Calculated results with some random noise added

crystal & symmetry & case & theory & remark & result \\
\hline
ZnO & P63mc & Na migration by the interstitial mechanism, wurtzite, charge +1 & approximate HSE06 & - & migration barrier (within the (0 0 1) plane) 0.98 eV \\
Y2O3 & Ia-3 & Al atom at an interstitial site in the +1 charge state, bixbyite & approximate r2SCAN & - & hopping barrier for long-range diffusion (in all three dimensions) 0.57 eV \\
GeO2 & - & Al interstitial with charge +3, α-quartz & approximate r2SCAN & - & hopping barrier for long-range diffusion (along [0 0 1]) 0.27 eV \\
fluorite CaF2 & - & mobile interstitial Sn [+2] & approximate r2SCAN & r2SCAN's barrier changed by -0.37 eV from the smaller supercell to the larger, so it may not be converged in the cell's size & migration enthalpy (in all three dimensions) 2.69 eV \\
Al2O3 & C2/m & Na_i carrying total charge +1, θ-phase & approximate HSE06 & - & migration barrier (along [0 1 0]) 0.2 eV \\
bulk 2H-MoS2 & - & Ta_int, q = 0, unpaired electrons: 5 & approximate r2SCAN & In r2SCAN a form with the displaced host atom further from the guest, or the host further rearranged, lies up to 0.6 eV below the lowest compact form; If the spin changes on the way, to 1 unpaired electrons, the barrier in r2SCAN could be as low as 1.76 eV; If the spin changes on the way, to 3 unpaired electrons, the barrier in r2SCAN could be as low as 1.78 eV & energy barrier for diffusion (excluding formation) (within the (0 0 1) plane) 2.55 eV \\
BAs & F-43m & Zn atom at an interstitial site in the +2 charge state, zinc-blende & approximate r2SCAN & - & hopping barrier for long-range diffusion (in all three dimensions) 1.5 eV \\
In0.5Ga0.5As, with In and Ga in alternate (001) planes (the real alloy is mostly random) & - & mobile interstitial Ru carrying total charge +2 & approximate r2SCAN & At the highest saddle the closed shell isn't the lowest electronic state; If the spin changes on the way, to 2 unpaired electrons, the barrier in r2SCAN could be as low as 0.74 eV; If the spin changes on the way, to 2 unpaired electrons, the barrier in HSE06 could be as low as 0.81 eV & migration energy (within the (0 0 1) plane) 1.26 eV \\
GaN & P63mc & Ru migration by the interstitial mechanism, wurtzite, charge +2 & approximate r2SCAN & At the highest saddle the closed shell isn't the lowest electronic state; If the spin changes on the way, to 2 unpaired electrons, the barrier in r2SCAN could be as low as 2.25 eV; If the spin changes on the way, to 2 unpaired electrons, the barrier in HSE06 could be as low as 2.46 eV & migration enthalpy (within the (0 0 1) plane) 2.47 eV \\
SnO2 & P42/mnm & migration of interstitial cobalt, rutile, charge +2, unpaired electrons: 3 & approximate r2SCAN & - & migration barrier (along [0 0 1]) 0.29 eV \\
fcc Cu & - & Al_Cu-V_Cu pair & approximate r2SCAN & - & migration barrier (in all three dimensions) 0.98 eV \\
ZrN & Fm-3m & Cu on Zr moving with a neighbouring V_Zr, rock-salt & approximate r2SCAN & - & migration barrier (in all three dimensions) 3.3 eV \\
TaC & - & O on the C site paired with a C vacancy, rock-salt & approximate r2SCAN & - & long-range migration barrier (in all three dimensions) 2.61 eV \\
zinc-blende AlAs & - & Sn_int in charge state +2 & approximate r2SCAN & - & hopping barrier for long-range diffusion (in all three dimensions) 0.72 eV \\
zinc-blende ZnSe & - & Ni in interstitial configuration, q = 0 & approximate r2SCAN & - & activation energy for migration (in all three dimensions) 0.75 eV \\
3C-SiC & - & Te substituting Si and migrating via a Si vacancy [0] & approximate r2SCAN & r2SCAN's barrier changed by +0.47 eV from the smaller supercell to the larger, so it may not be converged in the cell's size; The program warned of excitonic_instability at the lowest form or on the highest hop, so an electronic state may not be the lowest; At the highest saddle the closed shell isn't the lowest electronic state & hopping barrier for long-range diffusion (in all three dimensions) 5.67 eV \\